Estimates, from a fitted model

# ML-estimated refractive index; ML-estimated indentation hardness [HV]; ML-estimated coefficient of thermal conductivity [W/(m K)]
Pb0.552Ba0.1365Cd0.1365Sr0.175F2: 1.68 162 0.66
Te₂PtCl₆: 2.43 114 1.4
indium titanium oxide (In₂Ti₂O₇): 2.32 1101 2.5
Pd₂MgNa₃ClO₆: 1.91 324 2.1
BaGeSe₃: 2.50 198 0.71
Ga₂Nb₂SrK₄O₁₁: 1.84 597 1.5
V₂O₁₃Te₄: 2.26 417 1.7
K₂Co₂O₁₂S₃: 1.59 391 2.5
SnCrSrAs₃O₁₂: 1.79 580 2.5
Ba2La2Ti2Cu2O11: 2.32 742 3.0
Cr₃Gd₃As₂S₅O₂₇: 1.76 574 2.5
Ge2LiS6Sc (C2/c): 2.39 297 1.8
Ba₀.₃₁Sr₀.₂₈₅₂Ca₀.₃₈Fe₀.₀₂₄₈F₂: 1.44 235 1.8
N₂H₈SnCl₄: 1.73 76 0.9
Se₆I₂O₁₁: 2.03 201 2.1
rubidium calcium arsenide (RbCa₄As₃) (P4/mmm): 2.75 232 2.1
SbOI: 2.60 144 1.5
GaSbSe₄ (P1̄): 3.01 150 1.4
Mn₂H₈S₃P₂O₁₂: 1.63 202 1.5
cesium aluminum oxide (Cs₃AlO₃): 1.76 247 0.79
AsCl₅: 1.80 65 1.3
tin carbide (SnC): 3.20 1344 160
H₈RhO₂F₆: 1.44 148 1.6
TaI5: 2.91 90 0.69